ML estimates for materials that may not exist:

ML-r2SCAN+rVV10 predicts that bilayer CrAgP2Se6 (remark: this method failed a lab check) has a separation energy per unit area of 0.26 J m⁻².